GaPtLa2 [P2_1/m, No. 11] by ML-r²SCAN -> density of states at the Fermi level 0.83 per eV per atom
Mn2ZnGa2Pd2Au [Pm] by ML-r²SCAN -> density of states at the Fermi level 0.352 per eV per atom
Ag4GdLa3 [P4/mmm, No. 123] by ML-r²SCAN -> density of states at the Fermi level 0.76 per eV per atom
ZrTaSe [P4/m] by ML-r²SCAN -> density of states at the Fermi level 0.469 per eV per atom
CoAl2Ga4 [R-3m] by ML-r²SCAN -> density of states at the Fermi level 0.314 per eV per atom
Pd5Zr2Si [Pbam, No. 55] by ML-r²SCAN -> density of states at the Fermi level 0.574 per eV per atom
GaBaGe [P-6m2, No. 187] by ML-r²SCAN -> density of states at the Fermi level 0.442 per eV per atom
InVZr [Pmma, No. 51] by ML-r²SCAN -> density of states at the Fermi level 0.546 per eV per atom